Within ML-r2SCAN with HSE06 band edges, N_O in ordered inverse spinel zinc orthotitanate (remark: further charges may be stable) is found to have a transition level above valence band (0/-1) of 1.53 eV.
Within ML-r2SCAN with HSE06 band edges, Mg_Al in GaAl3N4 in Pmn2_1 (in the growth that favours it most) (remark: further charges may be stable) is found to have a formation energy with Fermi level in mid gap of 0.62 eV.
InGa2Sb3 in Cmc2_1 was studied in ML-r2SCAN, where its electronic permittivity by r2SCAN equals 15.1.
Within ML-r2SCAN, FeCo8Ir2Au in Pmmm is found to have a formation energy of 0.06 eV per atom.
Within ML-r2SCAN, amorphous B0.79Ca0.21Ox (remark: a learned potential made the glass) is found to have a static dielectric constant of 6.08.
Within ML-PBEsol, the (041) surface of Sr3Ga2Ge3 in Cmcm is found to have a surface energy of 0.61 J/m².
Within ML-HSE06 with spin–orbit coupling, the In0.1875Al0.125Ga0.6875As0.875Sb0.125/Ga0.4375Al0.5625As interface, pseudomorphic on InP(110) (remark: this method failed a lab check) is found to have an electron barrier from the first layer into the second of 0.42 eV.
Sc2Pb2S5 in P-3m1 was studied in ML-r2SCAN+rVV10, where its bulk modulus equals 47.0 GPa.
the BaSi2O2N2(010) surface in Pbcn (from the bulk band edges) was studied in ML-r2SCAN, where its ionization energy equals 4.35 eV.
Within ML-r2SCAN+rVV10, C7H7LuBr2O4 in P4/mmm is found to have a hole mass of 3.4 m_e.
Ca4Ti4V6As9O44 in P-1 was studied in ML-r2SCAN+U (remark: without LO-TO splitting), where its highest zone-center phonon equals 916 cm⁻¹.
The (001) surface of Ti2Al3 in P4/nmm was studied in ML-r2SCAN+rVV10, where its work function equals 4.35 eV.